Estimates, from a fitted model

# ML-estimated volume modulus [GPa]; ML-estimated highest Γ-point phonon frequency [cm⁻¹]; ML-estimated melting point T_m [kelvin]; ML-estimated thermal conductivity λ [W/(m K)]; ML-estimated CTE [ppm/°C]
Nb0.88Mn2.12 | 160, 330, 1712, 6.0, 13
Mo0.3V1.7B20.2 | 220, 1100, 2178, 29, 6.6
I2O7W | 38, 1000, 806, 1.9, 20
Hf0.1Sc0.9 | 59, 230, 1662, 9, 10
MgS4W | 39, 480, 1120, 2.6, 13
Cr2NbO8Sb | 190, 850, 1957, 5.1, 5.0
Ga3Te4 | 30, 240, 1021, 1.7, 12
CsNiO8Tb4 [Cmmm, No. 65] | 120, 680, 1979, 1.4, 11
AsLaS4 | 42, 440, 1209, 1.6, 12
CdN2 | 67, 1700, 934, 6.4, 13
MoNd6O12 | 130, 730, 2189, 1.8, 10
Ba0.55Nd0.45FeO2.833 | 140, 660, 1800, 3.6, 11
GaHfTiZr | 110, 250, 1705, 14, 9
O7PSiSrY | 110, 1200, 1802, 2.0, 8.0
Al2Ge | 71, 300, 934, 41, 15
CoSi1.9Pd0.1 | 180, 390, 1517, 38, 10
Ga2HfO5 | 170, 840, 2056, 5.6, 7.2
Bi4InS8 | 41, 310, 1058, 0.70, 14
Ta0.2W0.8B | 340, 690, 3095, 38, 6.0
B6S | 180, 1000, 2425, 66, 5.8
CNb2Ni | 220, 630, 1987, 19, 7.6
Dy3FeO6 | 160, 660, 2201, 4.0, 8
Zn7Cu3Si2S3O11 | 110, 910, 1582, 2.6, 6.8
Al0.8Co6.32W0.616Nb0.264 | 210, 340, 1511, 16, 11